Values estimated by a neural network for known or invented materials.

| Crystal | Theory | Remark | Unrelaxed work of separation [J/m²] |
|---|---|---|---|
| CoNi on amorphous HfO2 with 7 O/nm² between them | ML-r2SCAN meta-GGA | a learned potential made the glass | 2.7 |
| AlSc on amorphous Al2O3 with 7 O/nm² between them | ML-r2SCAN meta-GGA | a learned potential made the glass | 2.7 |
| crystalline AlTc electrode on amorphous ZrO2, with 4.5 interfacial O atoms per nm² | ML-r2SCAN meta-GGA | a learned potential made the glass | 3.2 |
| Fe3Hf on amorphous ZrO2 | ML-r2SCAN meta-GGA | a learned potential made the glass | 3.4 |
| BeHf on amorphous SiO2 | ML-r2SCAN meta-GGA | a learned potential made the glass | 3.1 |
| Co electrode on amorphous HfO2 | ML-r2SCAN meta-GGA | a learned potential made the glass | 2.1 |
| La3Y electrode on amorphous Al2O3 | ML-r2SCAN meta-GGA | a learned potential made the glass | 3.4 |
| Au3Pt electrode on amorphous ZrO2, with 7 interfacial O atoms per nm² | ML-r2SCAN meta-GGA | a learned potential made the glass | 2.5 |
| Pt3Ru electrode on amorphous ZrO2, with 7 interfacial O atoms per nm² | ML-r2SCAN meta-GGA | a learned potential made the glass | 2.1 |
| CdBa electrode on amorphous Al2O3 | ML-r2SCAN meta-GGA | a learned potential made the glass | 1.9 |
| crystalline Ga3Pt electrode on amorphous Al2O3 | ML-r2SCAN meta-GGA | a learned potential made the glass | 0.8 |
| Ir3Ni electrode on amorphous HfO2 | ML-r2SCAN meta-GGA | a learned potential made the glass | 1.9 |
| Ta3Zr electrode on amorphous HfO2, with 4.5 interfacial O atoms per nm² | ML-r2SCAN meta-GGA | a learned potential made the glass | 3.4 |
| V3W electrode on amorphous SiO2 | ML-r2SCAN meta-GGA | a learned potential made the glass | 2.5 |
| VPd on amorphous Al2O3 | ML-r2SCAN meta-GGA | a learned potential made the glass | 1.5 |
| largely disordered Tl3Ta on amorphous Al2O3 | ML-r2SCAN meta-GGA | a learned potential made the glass | 0.7 |